Output of a DFT surrogate for materials that may not exist (not first-principles results):

At the ML-DFT (r2SCAN) level, RuGe (P6/mmm) shows a shear modulus μ of 77 GPa. At the ML-r2SCAN+rVV10 level, FeTe2 in bilayer form (remark: this method failed a lab check) shows a separation energy per unit area of 0.446 J/m^2. According to ML-hybrid DFT (HSE06), Zn vacancy in ZnGa2Te3 (C2/m) (remark: further charges may be stable) has a trap level E_t − E_v (+/0) of 0.01 eV. At the ML-r2SCAN with HSE06 band edges level, LuB2 on SiGe(100) (remark: this method failed a lab check) shows an n-type Schottky barrier of 0.48 eV. According to ML-HSE06 + SOC, the Si0.75Ge0.125Sn0.125/MgSe1−xTex (x = 0.0625) heterojunction on Si0.25Ge0.75(001) (remark: this method failed a lab check) has a barrier height for holes going from Si0.75Ge0.125Sn0.125 to MgSe0.9375Te0.0625 of 1.58 eV. At the ML-r2SCAN+rVV10 with HSE06 band edges level, the interface between Pt(001) and LaAlO3(10−14) (rhombohedral perovskite structure) shows an n-type Schottky barrier of 2.37 eV. According to ML-DFT (r2SCAN), the (100) surface plane of Mn2Sb2O5 (P21/m) has an ionization potential of 4.58 eV. According to ML-DFT (r2SCAN), dilute-limit Mo incorporation in Ga (I41/amd) has a solution energy relative to the elemental solute of 0.47 eV.